Estimates for ideal, clean interfaces

Crystal  Method  Work of separation [J/m²]
film of MgTe (11-20) on GaP (100)  ML-estimated r²SCAN+rVV10  0.97
film of BaO2 (001) on Bi2TeO5 (100)  ML-estimated r²SCAN+rVV10  0.51